Properties predicted by machine learning for possibly hypothetical materials

When non-crystalline Ga₄₀Si₃₃Se₂₇ is calculated with ML-r²SCAN+D3 (remark: a learned potential made the glass), the estimated electronic gap not counting tail states is 1.7 eV.
When amorphous Si30Ta24Sc23Y23 oxide is calculated with ML-HSE06 (remark: a learned potential made the glass), the estimated bandgap with tail states is 5.2 eV.
We ran ML-r²SCAN+D3 on amorphous As3Ge2Si1Te94 (remark: a learned potential made the glass) and found that its estimated electronic gap not counting tail states is 0.9 eV.
We ran ML-r²SCAN+D3 on non-crystalline Se₅₈S₂₀Ge₁₂Sb₁₀ (remark: a learned potential made the glass) and found that its estimated electronic gap not counting tail states is 1.6 eV.
When non-crystalline Al₂O₃-Sc₂O₃ (molar ratio 93:7) is calculated with ML-r2SCAN (remark: a learned potential made the glass), the estimated bandgap with tail states is 4.2 eV.
When non-crystalline MgO–SiO₂–TiO₂ (61 mol% MgO, 32 mol% SiO₂, 7 mol% TiO₂) is calculated with ML-r2SCAN (remark: a learned potential made the glass), the estimated bandgap with tail states is 3.5 eV.
When non-crystalline Ge₀.₇₁Ta₀.₂₉O₁.₇₅N₀.₂₆ is calculated with ML-HSE06 (remark: a learned potential made the glass), the estimated bandgap with tail states is 3.9 eV.
We ran ML-r2SCAN on non-crystalline SiO₂–Al₂O₃–Ta₂O₅–TiO₂ (62.8 mol% SiO₂, 21.8 mol% Al₂O₃, 6.4 mol% Ta₂O₅, 9 mol% TiO₂) (remark: a learned potential made the glass) and found that its estimated bandgap with tail states is 3.3 eV.
When non-crystalline Ge₀.₇₈La₀.₂₂O₁.₁₇N₀.₄₈ is calculated with ML-r2SCAN (remark: a learned potential made the glass), the estimated bandgap with tail states is 2.9 eV.
We ran ML-HSE06 on non-crystalline Si₀.₇₇Mg₀.₂₃O₁.₂N₀.₃₈ (remark: a learned potential made the glass) and found that its estimated bandgap with tail states is 4.6 eV.
When non-crystalline Se₆₃As₁₉Ga₁₈ is calculated with ML-HSE06 (remark: a learned potential made the glass), the estimated electronic gap not counting tail states is 2.0 eV.
When non-crystalline Te₄₆Sb₃₂S₁₇As₅ is calculated with ML-r²SCAN+D3 (remark: a learned potential made the glass), the estimated electronic gap not counting tail states is 1.1 eV.
We ran ML-r2SCAN on non-crystalline TeO₂-Ta₂O₅ (molar ratio 92.5:7.5) (remark: a learned potential made the glass) and found that its estimated bandgap with tail states is 2.4 eV.
We ran ML-HSE06 on amorphous Si53Ta42N5 oxide (remark: a learned potential made the glass) and found that its estimated bandgap with tail states is 4.9 eV.
We ran ML-r²SCAN+D3 on amorphous Ge23Ga10Te40Se27 (remark: a learned potential made the glass) and found that its estimated electronic gap not counting tail states is 1.1 eV.
We ran ML-HSE06 on non-crystalline Se₆₆As₂₂Sn₁₂ (remark: a learned potential made the glass) and found that its estimated electronic gap not counting tail states is 2.0 eV.
We ran ML-HSE06 on non-crystalline Al₂O₃–SiO₂–Sc₂O₃ (59.3 mol% Al₂O₃, 30.5 mol% SiO₂, 10.2 mol% Sc₂O₃) (remark: a learned potential made the glass) and found that its estimated bandgap with tail states is 5.5 eV.
When non-crystalline S₅₃Si₃₁Te₁₆ is calculated with ML-r²SCAN+D3 (remark: a learned potential made the glass), the estimated electronic gap not counting tail states is 2.3 eV.
When amorphous As28Ga13Se21Ge38 is calculated with ML-r²SCAN+D3 (remark: a learned potential made the glass), the estimated electronic gap not counting tail states is 1.4 eV.
When amorphous Si65Ru35 oxynitride with 29% N is calculated with ML-HSE06 (remark: a learned potential made the glass), the estimated bandgap with tail states is 3.1 eV.
When non-crystalline SiO₂-MgO (molar ratio 93:7) is calculated with ML-r2SCAN (remark: a learned potential made the glass), the estimated bandgap with tail states is 4.9 eV.
We ran ML-HSE06 on non-crystalline Se₆₅Ge₂₅Si₁₀ (remark: a learned potential made the glass) and found that its estimated electronic gap not counting tail states is 2.3 eV.
When amorphous Sb84Sr16 oxide is calculated with ML-HSE06 (remark: a learned potential made the glass), the estimated bandgap with tail states is 3.6 eV.
We ran ML-r2SCAN on amorphous S60Sc40 oxynitride with 29% N (remark: a learned potential made the glass) and found that its estimated bandgap with tail states is 2.9 eV.